Estimated by a model fitted to DFT

Si3N4 (P63/m), diffusion of N-site As via N vacancies, β-phase, triply positive | ML-predicted DFT-r2SCAN | migration barrier: 3.89 eV